These calculated values have been blurred a little, so none is exact

{"formula": "hexagonal GaN", "case": "one Li atom in place of a host Ga atom in the first coordination shell of a single H interstitial", "xc": "approximate HSE06", "stabilization energy of the pair in Li_Ga(-2) + H_i(+1) → Li_Ga–H_i(-1) [eV]": 2.71}
{"formula": "polar orthorhombic HfO2", "case": "N on the O sublattice and Mg substituting for Hf on neighbouring sites", "xc": "approximate HSE06", "remark": "the host may rearrange around Mg_Hf–N_O(+5); Mg_Hf–N_O(+5) may not be converged; the host may rearrange around Mg_Hf(+1); the host may rearrange around N_O(+7); N_O(+7) may not be converged", "Fermi-level-dependent binding energy at the host's own trapped hole's level [eV]": 2.28}